| Crystal | Space group | Case | Functional | Surface energy γ [J/m2] |
|---|---|---|---|---|
| ordered Hg₀.₅Zn₀.₅S (110) | No. 26 | - | ML-r2SCAN | 0.30 |
| yttrium chromium oxide Y₇Cr₈O₂₄ | No. 8 | (112̄) facet | ML-r2SCAN | 1.46 |
| BaAlF6 | R-3m | (01-15) surface | ML-r2SCAN | 0.33 |
| Na-Sn-Bi compound Na₅Sn₂Bi | No. 123 | (112) facet | ML-r2SCAN+rVV10 | 0.42 |
| lanthanum copper silicide LaCuSi₂ | No. 63 | (001) facet | ML-r2SCAN | 1.10 |
| neodymium potassium chloride NdKCl₄ | No. 125 | (111) facet | ML-r2SCAN+rVV10 | 0.32 |
| ScCrBi2I6Br6 | P-1 | (112) surface | ML-r2SCAN+U+rVV10 | 0.19 |
| Lu4GeSe3 | I4/mmm | (110) surface | ML-r2SCAN | 0.77 |
| Y-Ni-Ga compound Y₈NiGa₂ | No. 12 | (221) facet | ML-r2SCAN | 1.09 |
| calcium iron oxide Ca₃Fe₂O₈ | No. 12 | (001) facet | ML-r2SCAN | 0.71 |
| HfTh₂Se₃O₃ (101̄1) | No. 162 | - | ML-r2SCAN+rVV10 | 0.90 |
| magnesium lithium arsenide Mg₇Li₂As₂ | No. 12 | (111) facet | ML-r2SCAN | 0.59 |